Estimates, from a fitted model

Co2Ba3O6 (No. 167) datasheet
ML-estimated bandgap (typ.): 0.94 eV